I4/mmm Sm2O2Te(101) on C2/c Nb2O5(111); ML-r2SCAN+rVV10 (remark: this method failed a lab check); ideal work of separation 1.32 J/m2
cubic TaN(100)/monoclinic TaON(11-1) stack; ML-r2SCAN+rVV10 (remark: this method failed a lab check); ideal work of separation 2.65 J/m2
cubic YSb(100)/trigonal La2O3(0001) stack; ML-r2SCAN+rVV10 (remark: this method failed a lab check); ideal work of separation 0.96 J/m2
Im-3m Mo(100) on F-43m VFeSb(110); ML-r2SCAN+rVV10 (remark: this method failed a lab check); ideal work of separation 4.07 J/m2
tetragonal SrWO4(112)/tetragonal ZnP2(001) stack; ML-r2SCAN+rVV10 (remark: this method failed a lab check); ideal work of separation 0.62 J/m2
tetragonal Ti5Te4(110)/tetragonal ZnSiAs2(110) stack; ML-r2SCAN+rVV10 (remark: this method failed a lab check); ideal work of separation 0.64 J/m2
orthorhombic TlI(010)/trigonal Sm2O2S(01-11) stack; ML-r2SCAN+rVV10 (remark: this method failed a lab check); ideal work of separation 0.39 J/m2
cubic MgO(100)/tetragonal CaHI(001) stack; ML-r2SCAN+rVV10 (remark: this method failed a lab check); ideal work of separation 0.25 J/m2